Output of a DFT surrogate for materials that may not exist (not first-principles results).

When Y3AlS6 (Pnnm, orthorhombic) is calculated with ML-r²SCAN, the DOS-weighted average phonon frequency ωav is 219 cm-1.